{"compound": "YN", "space_group": "Fm-3m, No. 225", "system": "interstitial hydrogen atom (H_i)", "method": "ML-r²SCAN with HSE06 band edges", "remark": "further charges may be stable", "ε(+1/0) − E_v [eV]": 1.1}
{"compound": "PdGeO4", "space_group": "C2/m, No. 12", "system": "chlorine substituting for oxygen (ClO)", "method": "ML-r²SCAN+rVV10 with HSE06 band edges", "remark": "further charges may be stable", "ε(+1/0) − E_v [eV]": 2.2}
{"compound": "Zn2BiVO6", "space_group": "P21/m", "system": "Bi on Zn's site", "method": "ML-HSE06", "remark": "further charges may be stable", "ε(+1/0) − E_v [eV]": 2.8}
{"compound": "CdZn3Se4", "space_group": "P-43m", "system": "Zn on Se's site", "method": "ML-DD-RSH-CAM", "remark": "further charges may be stable", "ε(+1/0) − E_v [eV]": 2.0}
{"compound": "CaMg(HfO3)2", "space_group": "R-3", "system": "O vacancy", "method": "ML-DD-RSH-CAM", "remark": "further charges may be stable", "ε(+1/0) − E_v [eV]": 5.4}
{"compound": "InAlF6", "space_group": "R-3", "system": "F vacancy", "method": "ML-r²SCAN with HSE06 band edges", "remark": "further charges may be stable", "ε(+1/0) − E_v [eV]": 5.8}
{"compound": "SrClF", "space_group": "P4/nmm, No. 129", "system": "barium substituting for strontium (BaSr)", "method": "ML-DD-RSH-CAM", "remark": "further charges may be stable", "ε(+1/0) − E_v [eV]": 2.3}
{"compound": "ZnGa3ON3", "space_group": "P1, No. 1", "system": "lithium substituting for zinc (LiZn)", "method": "ML-HSE06", "remark": "further charges may be stable", "ε(+1/0) − E_v [eV]": 0.0}